Calculated results with some random noise added

monoclinic HfO$_{2}$, (Mg$_{Hf}$ + Al$_{Hf}$) complex; approximate HSE (remark: the host may rearrange around Al_Hf–Mg_Hf(-1)); association energy (positive means attraction) for (Al$_{Hf}$–Mg$_{Hf}$) (q = -1) from Al$_{Hf}$ (q = -1) + Mg$_{Hf}$ (q = 0): 1.11 eV